# Values estimated by a neural network for known or invented materials

When the (113) surface of ZrNbAl6 [P4/mmm] is calculated with ML-DFT-r2SCAN, the vacuum work function is 4.08 eV.
When the (010) Pt5Fe surface [Cmmm, orthorhombic] is calculated with ML-DFT-r2SCAN, the vacuum work function is 5.39 eV.